# Predictions of a model fitted to DFT for known or invented materials (not first-principles results)

ML-r²SCAN with HSE06 band edges run on Yb2O3 in Pccn, Yb vacancy, in the growth that favours it most (remark: further charges may be stable) finished: formation energy ΔE_f with the Fermi level at the center of the bandgap = 2.0 eV
ML-r²SCAN+rVV10 with HSE06 band edges run on Co(0001) on LaScO3(001) (orthorhombic perovskite structure) finished: Schottky barrier height for electrons = 2.3 eV
ML-r2SCAN run on amorphous Ga53Ta47 oxide (remark: a learned potential made the glass) finished: estimated bandgap with tail states = 3.7 eV
ML-r2SCAN run on Nb2BaO6 in Pnma, (211) slab finished: valence band maximum below the vacuum level = 6.0 eV
ML-r²SCAN+D3 run on amorphous Ge47Se36S17 (remark: a learned potential made the glass) finished: estimated band gap E_g excluding band-tail states = 1.6 eV
ML-r²SCAN+U and HSE06 run on C8H16CoO12 in P-1 finished: high-frequency relative permittivity = 2.6
ML-r²SCAN+rVV10 run on a-SiMgOxNy (Si:Mg = 70:30, O:N = 35:65) (remark: a learned potential made the glass) finished: Young's modulus = 176 GPa
ML-HSE06 + spin-orbit coupling run on In0.6875Ga0.3125As0.1875P0.8125/Al0.9375Ga0.0625As0.4375Sb0.5625 heterojunction on a (001) ZnTe substrate (remark: this method failed a lab check) finished: conduction band discontinuity ΔE_c (positive if higher in Al0.9375Ga0.0625As0.4375Sb0.5625) = 0.7 eV
ML-r²SCAN+rVV10 with HSE06 band edges run on Cu3Au(111) on PbO(001) (litharge structure) finished: Schottky barrier height for electrons = 0.8 eV
ML-r²SCAN+U run on pyrite-type PdF2, absolute temperature 300 K finished: isotope-pure lattice thermal conductivity (LTC) = 11 W m-1 K-1
ML-r²SCAN+rVV10 with HSE06 band edges run on I41md NbP(103) on Pmn21 Ag3PS4(100), fit 2 (remark: this method failed a lab check) finished: Schottky barrier height for electrons = 1.1 eV
ML-r²SCAN with HSE06's shift run on a-Si0.5B0.43Ge0.07O1.785 (remark: a learned potential made the glass; this method failed a lab check) finished: estimated Tauc-plot optical bandgap = 7.0 eV
ML-r²SCANh run on V2TiHfCs2O10 in P21 finished: ε_s = 13
ML-r²SCAN+rVV10 with HSE06 band edges run on P-62m CaP(10-10) on F-43m CdS(110) finished: valence band discontinuity ΔE_v (positive if higher in CaP) = 1.7 eV
ML-PBEsol + spin-orbit coupling run on Ti2VC in Cmmm finished: room-temperature resistivity = 29 μΩ·cm
ML-r²SCAN with HSE06 band edges run on PoO2 in Fm-3m, I on O's site, in the growth that favours it most (remark: further charges may be stable) finished: formation energy ΔE_f with the Fermi level at the center of the bandgap = 3.9 eV
ML-HSE06 run on LiCaMoF6 in P-1 finished: high-frequency relative permittivity = 2.2
ML-r²SCAN+rVV10 with HSE06 band edges run on trigonal SiO2(10-10)/monoclinic La2Si2O7(001) heterojunction finished: valence band discontinuity ΔE_v (positive if higher in SiO2) = -1.2 eV
ML-HSE06 + spin-orbit coupling run on Si0.53125Ge0.46875/Ge on GaAs(110) (remark: this method failed a lab check) finished: conduction band discontinuity ΔE_c (positive if higher in Ge) = 0.2 eV
ML-r2SCAN run on Ag4RuLa5 in P4/mmm finished: ħω_p = 3.9 eV
ML-r2SCAN run on Zr2NbC in R-3m finished: ħω_p = 4.3 eV
ML-HSE06 run on Y2SrSi2O7F2 in P-1, O_F (remark: further charges may be stable) finished: (0/+) level relative to the valence band maximum = 0.4 eV
ML-r2SCAN run on InLaSr2O6 in P21/c finished: estimated VBM–CBM gap = 2.2 eV
ML-r²SCAN+rVV10 with HSE06 band edges run on tetragonal Y2BiO2(001)/4H SiC(10-10) interface (remark: this method failed a lab check) finished: Schottky barrier height for electrons = 1.7 eV
ML-r2SCAN run on In in I4/mmm, dilute Y solute finished: dissolution energy from the elemental solute = -1.5 eV
ML-r²SCAN+rVV10 on a learned potential's paths run on AuIrS2 in P2/c, Au migration by the interstitial mechanism, charge: 3, path: the easiest finished: diffusion energy barrier = 0.5 eV
ML-r²SCAN+rVV10 run on La2S5 in C2/m, (201) slab, from the bulk band edges finished: valence band maximum below the vacuum level = 5.4 eV
ML-r²SCAN+rVV10 run on stack of two La2I5 monolayers (remark: this method failed a lab check) finished: reversible work of separation per unit interface area = 0.22 J m⁻²
ML-r2SCAN run on TiCaTeO6 in P312 finished: electron effective mass m* = 1.0 m₀
an ML model of a dielectric-dependent hybrid + spin-orbit coupling run on β-Ga1.75In0.25O3/β-Al0.75In0.5Ga0.75O3 heterojunction on a (010) β-Al0.5In0.25Ga1.25O3 substrate (remark: this method failed a lab check) finished: conduction band discontinuity ΔE_c (positive if higher in β-Al0.75In0.5Ga0.75O3) = 0.2 eV
ML-r2SCAN run on Zn3C2O6 in R-3c, (10-14) slab finished: valence band maximum below the vacuum level = 6.3 eV
ML-r²SCAN+rVV10 run on monoclinic As2Se3(010)/orthorhombic perovskite BaTiO3(100) stack (remark: this method failed a lab check) finished: work of separation (WoS) = 0.4 J m⁻²